Estimated by a model fitted to DFT

film of orthorhombic ZrGe2(010) on cubic NdPt2(100) | ML-predicted r2SCAN+rVV10 | work of separation 3.6 J/m²
film of cubic Ge(111) on orthorhombic InI(010) | ML-predicted r2SCAN+rVV10 | work of separation 0.8 J/m²
film of trigonal SrMg2N2(10-11) on cubic Ca2Ta2O7(110) | ML-predicted r2SCAN+rVV10 | work of separation 1.2 J/m²
film of hexagonal AlN(10-10) on orthorhombic ZnSiN2(100) | ML-predicted r2SCAN+rVV10 | work of separation 4.6 J/m²
film of cubic Rb2TeCl6(100) on tetragonal CaZnF4(001) | ML-predicted r2SCAN+rVV10 | work of separation 0.3 J/m²
film of cubic CoSi(111) on hexagonal Ti2AlN(0001) | ML-predicted r2SCAN+rVV10 | work of separation 5.4 J/m²
film of cubic Nb3Ge(111) on rhombohedral Bi2Se3(0001) | ML-predicted r2SCAN+rVV10 (remark: this method failed a lab check: work of separation) | work of separation 2.4 J/m²
Pbcn MgTe2O5(001) on F-43m CuI(110) | ML-predicted r2SCAN+rVV10 | work of separation 0.3 J/m²
film of hexagonal Ta3AlC2(0001) on hexagonal Ti2AlC(0001) | ML-predicted r2SCAN+rVV10 | work of separation 5.6 J/m²
film of tetragonal Hf3Ge2(111) on orthorhombic CuTe(001) | ML-predicted r2SCAN+rVV10 | work of separation 1.8 J/m²
film of hexagonal Sr(10-11) on cubic KF(100) | ML-predicted r2SCAN+rVV10 (remark: this method failed a lab check: work of separation) | work of separation 0.3 J/m²
film of hexagonal MgB2(10-11) on rhombohedral Ti5Al2C3(0001) | ML-predicted r2SCAN+rVV10 | work of separation 3.8 J/m²
P6/mmm TaB2(10-11) on R-3m NaHF2(01-12) | ML-predicted r2SCAN+rVV10 (remark: this method failed a lab check: work of separation) | work of separation 0.5 J/m²
film of tetragonal TiAl3(112) on hexagonal BaAg5(11-21) | ML-predicted r2SCAN+rVV10 | work of separation 2 J/m²
film of rhombohedral RbLaSe2(10-14) on hexagonal MoTe2(0001) | ML-predicted r2SCAN+rVV10 | work of separation 0.3 J/m²
film of orthorhombic Cu3Al(021) on tetragonal NbRu(110) | ML-predicted r2SCAN+rVV10 | work of separation 3.9 J/m²
P-3m1 SrZn2As2(10-11) on I4/mcm BaTe2(112) | ML-predicted r2SCAN+rVV10 | work of separation 0.5 J/m²
P-6m2 WC(11-20) on P-3m1 Sc2C(0001) | ML-predicted r2SCAN+rVV10 | work of separation 3.7 J/m²
film of cubic Au(110) on orthorhombic CaTi2O4(001) | ML-predicted r2SCAN+rVV10 | work of separation 2 J/m²
film of hexagonal Pt2B(10-10) on cubic TmTl(111) | ML-predicted r2SCAN+rVV10 | work of separation 3.2 J/m²
film of cubic Rb2PbCl6(111) on rhombohedral BaGeF6(11-20) | ML-predicted r2SCAN+rVV10 | work of separation 0.3 J/m²
film of hexagonal Ta2AlC(0001) on cubic CdF2(110) | ML-predicted r2SCAN+rVV10 (remark: this method failed a lab check: work of separation) | work of separation 2.4 J/m²
film of W(100) [Im-3m] on hexagonal Nb2GaC(10-10) | ML-predicted r2SCAN+rVV10 | work of separation 3.1 J/m²
film of cubic Li(110) on cubic Ac(110) | ML-predicted r2SCAN+rVV10 | work of separation 1.1 J/m²